Estimated by a model fitted to DFT

estimated r2SCAN+rVV10 run on Pd(111)–CuAl2-type Mo2B(101) interface (remark: this method has passed no lab check, and failed one on pairs that react) finished: W_sep = 4.5 J/m^2
estimated r2SCAN+rVV10 run on TiSi2(010) (Cmcm) on top of SrMoO4(001) (I4_1/a) (remark: this method failed a lab check: work of separation) finished: W_sep = 1.1 J/m^2
estimated r2SCAN+rVV10 run on Os(10-10) (P6_3/mmc) on top of ThP(100) (Fm-3m) finished: W_sep = 4.3 J/m^2
estimated r2SCAN+rVV10 run on V2AlC(0001) (P6_3/mmc) on top of PbTi3O7(001) (P2_1/m) (remark: this method failed a lab check: work of separation) finished: W_sep = 3 J/m^2
estimated r2SCAN+rVV10 run on P2/c InNbO4(110) on Pnma Ca2Si(011) finished: W_sep = 2.2 J/m^2
estimated r2SCAN+rVV10 run on Fm-3m PaN(111) on Cmcm CaAg(111) finished: W_sep = 1.9 J/m^2
estimated r2SCAN+rVV10 run on CuGaSe2(101) (I-42d) on top of CsPbBr3(110) (Pm-3m) finished: W_sep = 0.3 J/m^2
estimated r2SCAN+rVV10 run on Pm-3n Nb3Au(110) on Cmcm Pd3S(001) finished: W_sep = 4.6 J/m^2
estimated r2SCAN+rVV10 run on CoGa3(111) (P4_2/mnm) on top of FeGa3(111) (P4_2/mnm) (remark: this method failed a lab check: work of separation) finished: W_sep = 2.4 J/m^2
estimated r2SCAN+rVV10 run on ErMg(111) (Pm-3m) on top of LaPd3(111) (Pm-3m) finished: W_sep = 2.7 J/m^2
estimated r2SCAN+rVV10 run on TiSe(10-10) (P6_3/mmc) on top of SiC2N4(100) (Pn-3m) (remark: this method failed a lab check: work of separation) finished: W_sep = 1.6 J/m^2
estimated r2SCAN+rVV10 run on HoRh(110) (Pm-3m) on top of TaSe3(001) (P2_1/m) finished: W_sep = 2.1 J/m^2
estimated r2SCAN+rVV10 run on ZnSe2(100) (Pa-3) on top of KZnF3(100) (Pm-3m) finished: W_sep = 0.4 J/m^2
estimated r2SCAN+rVV10 run on Ti2InN(0001) (P6_3/mmc) on top of LaRh2(111) (Fd-3m) finished: W_sep = 3.2 J/m^2
estimated r2SCAN+rVV10 run on PdHg(111) (P4/mmm) on top of TaN(100) (Fm-3m) finished: W_sep = 1.9 J/m^2
estimated r2SCAN+rVV10 run on TiC(100) (Fm-3m) on top of Sm2O2S(0001) (P-3m1) (remark: this method failed a lab check: work of separation) finished: W_sep = 1.1 J/m^2